As discussed, the ML-estimated band gap energy of Eu$_{3}$Al$_{4}$Si$_{2}$Ag$_{2}$Se$_{14}$ is 2.10 eV.

Properties of AgAs$_{0.2}$Sb$_{0.8}$S$_{2}$
ML-estimated band-gap energy: 1.78 eV